Calculated results with some random noise added

Compound  Case  Functional  Remark  E_b for neutral defects (positive if bound) [eV]
baddeleyite-type HfO2  tin-nitrogen pair (Sn_{Hf}–N_{i})  approximate HSE06 hybrid DFT  N_i can rearrange into a lower defect  0.04